Machine-learning estimates, not calculations

Within ML-predicted r2SCAN+rVV10, I4/mcm Ni2B(211) on I-42d CuGaS2(110) (remark: this method failed a lab check: work of separation) is found to have an interface separation energy of 1.77 J m⁻².